Surrogate-model predictions

InGaZnO4 (P2/m), Be on Ga's site next to Y on Ga's site, an ordered alloy / ML-predicted HSE06 / neutral binding energy 0.36 eV
HfZrO4 (Pc), nearest-neighbor pair of a fluorine atom at an interstitial site and arsenic substituting for zirconium, an ordered alloy / ML-predicted HSE06 / binding energy (positive if they attract) (As_Zr(-3) + F_i(-1) → As_Zr–F_i(-4)) 0.18 eV